| formula | space group | case | method | remark | result |
|---|---|---|---|---|---|
| hexagonal SrRh$_2$ intermetallic | P6/mmm, #191 | (10-12) surface plane | ML-r2SCAN | - | work function 3.09 eV |
| trigonal Nb$_2$CH$_2$ | P-3m1, #164 | - | ML-r2SCAN | - | phonon-limited resistivity at 300 K 16.0 μΩ cm |
| Zn4Al2O7 | P63/mmc | - | ML-r2SCAN+U and HSE06 | - | electronic permittivity 3.26 |
| tetragonal Cu$_2$O$_{24}$P$_6$V$_3$W | I4/mmm, #139 | - | ML-r2SCAN+U | - | bulk modulus 140 GPa |
| triclinic Ag$_2$MgSe$_2$SiTe$_2$ | P-1, #2 | (111) surface plane | ML-r2SCAN+rVV10 | - | ionization energy 5.38 eV |
| Zr6Ag2Pb5 | P-3m1 | (10-10) surface | ML-r2SCAN | - | work function 4.30 eV |
| P21/c As2Se3(010) on F-43m AlAs(110) | - | - | ML-r2SCAN+rVV10 with HSE06 band edges | - | valence offset (film less substrate) -0.28 eV |
| Hf6AgAs2 | P-62m | (20-21) surface | ML-r2SCAN | - | work function 3.89 eV |
| Zr$_2$Rh/O-terminated diamond(001) contact | - | - | ML-r2SCAN | - | interface energy -5.97 J/m² |
| Si0.8125Ge0.125Sn0.0625/Si0.75Ge0.25 on Ge(001) | - | - | ML-HSE06+SOC | this method failed a lab check | electron barrier from the first layer into the second -0.04 eV |
| tetragonal strontium dioxide | I4/mmm, #139 | (001) surface plane, from the bulk band edges | ML-HSE06 | - | ionization energy 5.87 eV |
| amorphous Si$_{23.6}$Mg$_{14.6}$Ti$_{2.4}$O$_{44.5}$N$_{14.8}$ | - | - | ML-r2SCAN | a learned potential made the glass | formation energy -2.43 eV/atom |